K₁₄Li₉Sc₃Co₂Mo₆O₃₆ [I4mm, #107]
functional: ML-r²SCAN+U and HSE06
electronic permittivity: 3.3